Approximate values from a learned model for real and hypothetical materials:

Ba4Ta2O9 [Pbcn], neutral O vacancy, O-rich
functional: ML-r2SCAN+rVV10
formation enthalpy: 6.3 eV

junction between In0.375Ga0.625As0.875Sb0.125 and GaSb0.25As0.75 grown on InP(001)
functional: ML-HSE06 + spin-orbit coupling
remark: this method failed a lab check
valence band step from GaAs0.75Sb0.25 to In0.375Ga0.625As0.875Sb0.125: -0.1 eV

trigonal lanthanum oxyselenide [P-3m1]
functional: ML-r2SCAN meta-GGA
static k value: 16

tetragonal ScRh2In [I4/mmm]
functional: ML-r2SCAN meta-GGA
shear modulus G: 75 GPa